| Compound | Symmetry | Case | Method | Result |
|---|---|---|---|---|
| (111) Au$_{3}$Al surface | Pm-3m | - | ML-DFT-r2SCAN | adsorption energy of H by r2SCAN 0.04 eV |
| (100) YFe$_{4}$Ga surface | F-43m | - | ML-DFT-r2SCAN | adsorption energy of F by r2SCAN -2.37 eV |
| (010) Mn$_{2}$CrSi$_{2}$P$_{5}$ surface | Cmmm | - | ML-RPBE | adsorption energy of Cl by RPBE -0.63 eV |
| (001) MgIrO$_{3}$ surface | Cmcm | - | ML-RPBE | adsorption energy of O by RPBE 1.63 eV |
| (001) NbN surface | I4$_{1}$md | - | an ML model of the study of adsorption in HSE06 (starting from r2SCAN's structures) | adsorption energy of S by HSE06 -2.81 eV |
| (103) CaZn$_{5}$Ni$_{2}$ surface | Immm | - | ML-RPBE | adsorption energy of H by RPBE -0.25 eV |
| (001) Fe$_{4}$Ag$_{5}$C surface | P1 | - | ML-DFT-r2SCAN | adsorption energy of O by r2SCAN 1.64 eV |
| (100) Dy$_{11}$In$_{6}$Co$_{2}$Si$_{6}$Sn surface | P4/nmm | - | ML-RPBE | adsorption energy of C by RPBE 2.00 eV |
| (110) Sc$_{3}$Rh$_{2}$Al surface | P4/mmm | - | ML-DFT-r2SCAN | adsorption energy of H by r2SCAN -1.06 eV |
| Nb4PdGa | P4/mcc | (211) surface | ML-DFT-r2SCAN | adsorption energy of F by r2SCAN -2.38 eV |
| (11-20) Rh$_{4}$Ag$_{3}$In surface | R-3m | - | an ML model of the study of adsorption in HSE06 (starting from r2SCAN's structures) | adsorption energy of S by HSE06 -2.01 eV |
| VMn4Co10Si5 | R-3m | (01-15) surface | ML-DFT-r2SCAN | adsorption energy of OH by r2SCAN -1.33 eV |